ML estimates for real and hypothetical materials

1. amorphous Se76Si19Sb5: ML-r2SCAN+rVV10 (remark: a learned potential made the glass) mass density 3.8 g/cm³
2. SnNiO3 (No. 62): ML-PBEsol+U εs 14
3. Ti26Ta3Nb3N32 (No. 155): ML-r²SCAN E_form -1.8 eV atom⁻¹
4. Cu2VIr2 (No. 139): ML-r²SCAN elastic shear modulus 97 GPa
5. I4/mmm HfH2(101) on C2/m SrBi2O4(100): ML-r2SCAN+rVV10 (remark: this method failed a lab check) work of separation 0.8 J/m²
6. YCoO4 (No. 15): ML-HSE estimated Eg 2.2 eV
7. cubic ZrO2(110) on a rock-salt MgO(100) substrate: ML-r2SCAN+rVV10 (remark: this method failed a lab check) work of separation 1.2 J/m²
8. stack of two Ta2PdF6 monolayers: ML-r2SCAN+rVV10 (remark: this method failed a lab check) work of separation 0.29 J/m²
9. Ag3TaTe3Se (No. 31), I replacing Te: ML-HSE (remark: further charges may be stable) transition level ε(0/1+) measured from the VBM 1.0 eV
10. MnSr2F8 (No. 12): ML-r2SCAN+rVV10 mh* 10 m_0
11. amorphous MgO-Al2O3-SiO2 (molar ratio 51.2:19:29.8): ML-r²SCAN (remark: a learned potential made the glass) estimated gap with tail states 4.0 eV
12. In0.6875Al0.25Ga0.0625As/Zn0.375Cd0.5Mg0.125Se, strained to InAs (001): ML-HSE06 + SOC (remark: this method failed a lab check) VBM of In0.6875Al0.25Ga0.0625As relative to Zn0.375Cd0.5Mg0.125Se 0.8 eV